A machine-learned model estimated all of the following values to approximate the stated functional; they are not calculations or measurements. Some random noise has been added.

For an extra S atom between lattice sites at the interface that Si(001) forms with Ta2Ni (remark: an idealized interface), ML-estimated r2SCAN gives the segregation energy (negative when the best interface site is more stable than a site inside the semiconductor) as about -1.04 eV.
[ML-estimated r2SCAN] The interfacial segregation energy for O at an interstitial site at the Si(111) face beneath a layer of WC (WC type) (remark: an idealized interface) is about -0.29 eV.
Our ML-estimated r2SCAN estimate of the dopant segregation energy for N at a site normally held by Ge at the junction of Zr and Ge(111) (remark: an idealized interface) is about -3.7 eV.
Here the segregation energy (minimum dopant energy over interface sites minus its energy within the semiconductor) for As substituting for Si at the boundary between Si(001) and a film of NiAs2 (remark: an idealized interface) is given by ML-estimated r2SCAN as -1.1 eV.
The ML-estimated r2SCAN functional places the bulk-to-interface segregation energy for one Pt atom in an interstitial position at the interface of Si(111) with an overlayer of VGe2 (CrSi2 type) (remark: an idealized interface) at -2.2 eV.
At the ML-estimated r2SCAN level, the interfacial segregation energy for one Na atom in an interstitial position at the Tl (hcp)/Si(001) interface (remark: an idealized interface) is -1.7 eV.
Question: For a single Pt interstitial where amorphous Ga2O3 meets Si(001) (remark: an idealized interface; a learned potential made the glass), what is the bulk-to-interface segregation energy in ML-estimated r2SCAN? Answer: -0.9 eV.
The ML-estimated r2SCAN data give the segregation energy (dopant energy at the best interface site minus that inside the semiconductor) for Ga on a host lattice site at the interface of Si(111) with an overlayer of PtGa2 (remark: an idealized interface) as -1.1 eV.
The ML-estimated r2SCAN data give the interfacial dopant segregation energy for P substituting for Si at the Pd2Ge/Si(111) interface (remark: an idealized interface) as -1.08 eV.
For As on the Ge sublattice at the interface that Ge(111) forms with Zr (hcp) (remark: an idealized interface), the ML-estimated r2SCAN interfacial dopant segregation energy is -1.6 eV.
For amorphous Si0.7Ge0.3O2 on Si(001) with a single Cl interstitial at the interface (remark: an idealized interface; a learned potential made the glass), the segregation energy (minimum dopant energy over interface sites minus its energy within the semiconductor) expected from ML-estimated r2SCAN is -4.3 eV.
Estimated dopant segregation energy (best interface site relative to the semiconductor interior, negative if the interface is preferred) for Sb on the Si sublattice at the junction of WN and Si(110) (remark: an idealized interface) (ML-estimated r2SCAN): about -0.3 eV.
For S at a site normally held by Si at the junction of Pd and Si(110) (remark: an idealized interface), the bulk-to-interface transfer energy (dopant energy at the best interface site minus that in the semiconductor) expected from ML-estimated r2SCAN is about -2.8 eV.
Question: For an interstitial Fe atom at the Si(110) face beneath a layer of W (remark: an idealized interface), what is the interface segregation energy in ML-estimated r2SCAN? Answer: -2.5 eV.
Q: What is the ML-estimated r2SCAN segregation energy (dopant energy at the best interface site minus that inside the semiconductor) for the Be-on-Si substitution sitting between the Pt7Cu film and the Si(110) surface (remark: an idealized interface)? A: -1.65 eV.
Evaluating the minimum segregation energy (interface minus semiconductor interior, at the most favourable site) for the Au_i defect in the interfacial region of V3B2/Si(111) (remark: an idealized interface) with ML-estimated r2SCAN gives -2.97 eV.
